compound & space group & theory & resistivity × MFP along the best axis [×10⁻¹⁶ Ω m²] \\
\hline
tetragonal La$_2$Zn$_3$Mg$_5$ & #115 & ML-DFT (r2SCAN) & 13.6 \\